Machine-learning estimates, not calculations

1. P6/mmm FeSn(0001) on Fd-3m LaMg2(111): estimated r2SCAN+rVV10 work of separation 2.44 J/m²
2. Co(0001) on WSi-ended W5Si3(110) (W5Si3 structure): estimated r2SCAN+rVV10 (remark: this method has passed no lab check, and failed one on pairs that react) work of separation 4.64 J/m²
3. Re (0001) on top of YVO₄ (110): estimated r2SCAN+rVV10 (remark: this method failed a lab check: a work of adhesion's change between two substrates) work of separation 1.14 J/m²
4. fcc Cu (111) grown on tetragonal Pr₂O₂Te (101): estimated r2SCAN+rVV10 (remark: this method failed a lab check: work of separation) work of separation 0.93 J/m²
5. cubic YZn (111) grown on Mn5Si3-type Y₅Si₃ (0001): estimated r2SCAN+rVV10 work of separation 2.58 J/m²
6. orthorhombic Mo₂C (010) grown on hexagonal Ta₄AlC₃ (0001): estimated r2SCAN+rVV10 work of separation 5.02 J/m²
7. P-3m1 NiTe2(0001) on I4/m Hf5Te4(110): estimated r2SCAN+rVV10 work of separation 0.86 J/m²
8. bcc Nb (100) grown on orthorhombic Y₃TaO₇ (010): estimated r2SCAN+rVV10 (remark: this method failed a lab check: work of separation) work of separation 1.46 J/m²
9. hexagonal WC (11-20) grown on bcc Cr (110): estimated r2SCAN+rVV10 work of separation 4.53 J/m²
10. I4/mcm KN3(112) on F-43m GaP(100): estimated r2SCAN+rVV10 work of separation 0.57 J/m²
11. P-3m1 TiTe2(0001) on Cmcm BaCu4S3(010): estimated r2SCAN+rVV10 (remark: this method failed a lab check: work of separation) work of separation 0.49 J/m²
12. Be(0001) on B-ended VB2(0001) (aluminium diboride structure): estimated r2SCAN+rVV10 (remark: this method has passed no lab check, and failed one on pairs that react) work of separation 3.27 J/m²
13. rock-salt HoS (100) grown on tetragonal TiH₂ (101): estimated r2SCAN+rVV10 work of separation 1.25 J/m²
14. I4/mmm NbGa3(112) on I41/a CaZnF4(001): estimated r2SCAN+rVV10 (remark: this method failed a lab check: work of separation) work of separation 0.85 J/m²
15. rhombohedral B (11-20) grown on tetragonal Pr₂O₂Te (101): estimated r2SCAN+rVV10 work of separation 1.44 J/m²
16. delafossite PtCoO₂ (0001) grown on tetragonal TaP (103): estimated r2SCAN+rVV10 work of separation 5.04 J/m²
17. cubic Ge (111) grown on orthorhombic InI (010): estimated r2SCAN+rVV10 work of separation 0.76 J/m²
18. fcc Pd (100) grown on monoclinic Bi₂O₃ (010): estimated r2SCAN+rVV10 (remark: this method failed a lab check: work of separation) work of separation 0.99 J/m²
19. P4/mmm TiAl(101) on Fm-3m ThO2(110): estimated r2SCAN+rVV10 (remark: this method failed a lab check: work of separation) work of separation 1.17 J/m²
20. Pnma ZrGe(001) on P3121 BiPO4(0001): estimated r2SCAN+rVV10 (remark: this method failed a lab check: work of separation) work of separation 1.59 J/m²
21. MAX-phase Ti₂GaN (0001) grown on corundum-type Mg₄Nb₂O₉ (0001): estimated r2SCAN+rVV10 (remark: this method failed a lab check: work of separation) work of separation 3.04 J/m²
22. Imma BaAg2(112) on R-3m CaCN2(01-12): estimated r2SCAN+rVV10 (remark: this method failed a lab check: work of separation) work of separation 0.68 J/m²
23. CsCl-type NdCd (100) grown on orthorhombic GeS (100): estimated r2SCAN+rVV10 (remark: this method failed a lab check: work of separation) work of separation 2.36 J/m²
24. cubic AlP (100) grown on tetragonal BaCu₂O₂ (001): estimated r2SCAN+rVV10 work of separation 2.07 J/m²